Estimates for ideal, clean interfaces

Rh(100) (Fm-3m)/Bi2SiO5(100) (Cmc2_1)
functional: ML-estimated r2SCAN+rVV10
remark: this method failed a lab check: work of separation
work of separation: 2.09 J m-2

P63/mmc Pm(0001) on Fm-3m SrSe(100)
functional: ML-estimated r2SCAN+rVV10
remark: this method failed a lab check: work of separation
work of separation: 0.92 J m-2

PtCoO2(01-12) (R-3m)/Co2MnSi(110) (Fm-3m)
functional: ML-estimated r2SCAN+rVV10
work of separation: 2.67 J m-2

Th(100) (Fm-3m)/Hf5Te4(110) (I4/m)
functional: ML-estimated r2SCAN+rVV10
work of separation: 1.74 J m-2

CrB(111) (Cmcm)/In2Ge2O7(110) (C2/m)
functional: ML-estimated r2SCAN+rVV10
remark: this method failed a lab check: work of separation
work of separation: 1.55 J m-2

K2PtS2(011) (Immm)/Li2Se(110) (Fm-3m)
functional: ML-estimated r2SCAN+rVV10
work of separation: 0.33 J m-2

Pmmn Cu3Al(100) on P42/mnm ZnSb2O6(101)
functional: ML-estimated r2SCAN+rVV10
remark: this method failed a lab check: work of separation
work of separation: 1.87 J m-2

I4/mmm In(110) on R-3m RbHoO2(10-14)
functional: ML-estimated r2SCAN+rVV10
remark: this method failed a lab check: work of separation
work of separation: 0.64 J m-2